Formula	Space group	System	Theory	E_f [eV]
L12 Fe3Ge	-	neutral vacant germanium site (VGe), in the germanium-rich limit	ML-r2SCAN	2.4
GdAsO3	Pnma	neutral vacant gadolinium site (VGd), in the gadolinium-rich limit	ML-r2SCAN+U	11.4
CoWGe2	P63/mmc	neutral vacant cobalt site (VCo), in the cobalt-rich limit	ML-r2SCAN	0.5
Ag2CaO4	Pbcm	neutral vacant calcium site (VCa), in the calcium-rich limit	ML-r2SCAN	10.4
MoW3S8	P-6m2	neutral vacant molybdenum site (VMo), in the molybdenum-rich limit	ML-r2SCAN+rVV10	7.4
MnTi3S6	R-3	neutral Mn vacancy, Mn-rich	ML-r2SCAN	1.7
W18PdLuS37	C2	neutral vacant tungsten site (VW), in the tungsten-rich limit	ML-r2SCAN	4.1
Pd6Cu5Sb	Cmmm	neutral Sb vacancy, Sb-rich	ML-r2SCAN	2.5
Hf3B	P63/mcm	neutral vacant hafnium site (VHf), in the hafnium-rich limit	ML-r2SCAN	3.4
ZnAgHf	P4/nmm	neutral vacant zinc site (VZn), in the zinc-rich limit	ML-PBEsol	1.4
MnCoLiO4	Imma	neutral vacant lithium site (VLi), in the lithium-rich limit	ML-r2SCAN	4.6
CdAg2SiS4	I-4	neutral vacant silver site (VAg), in the silver-rich limit	ML-r2SCAN+rVV10	0.9